Approximate values from a learned model for real and hypothetical materials (not simulated directly):

an ML model of the bands' velocities (r²SCAN, with PBEsol's spin-orbit correction) predicts that Li2NiSn2 (space group I41/amd) has a ħω_p (r²SCAN) of 4.48 eV.